Estimates, from a fitted model

# ML-estimated second-order elastic constant C33 [GPa]; ML-estimated characteristic Debye temperature [K]; ML-estimated formation enthalpy [eV/atom]; ML-estimated atomic volume Ω [Å³]; ML-estimated total thermal conductivity [W/(m K)]
HoAl2Ni2C is 232 380 -0.61 13.81 21.3
YAgF4 is 131 320 -3.32 13.87 1.60
TaSnSe6 is 68 180 -0.55 24.7 1.25
Fe3.1Sn0.9 is 233 320 0.00 13.73 13.9
Nb5SiB2 is 379 560 -0.70 14.07 36.4
C3Se8 is 34.0 160 0.40 24.1 2.63
SrO2As2 is 110 280 -1.82 18.94 2.25
NiMnO2 is 301 530 -1.66 9.95 9.9
Cu5As3O12F is 150 410 -1.26 11.83 2.68
Fe2(SO3)3 (P6_3/m, #176) is 69 370 -1.49 13.06 2.89
Sr2S3 is 103 280 -1.90 25.5 1.98
Ti0.75Nd0.25B1.97 is 408 960 -0.94 9.70 55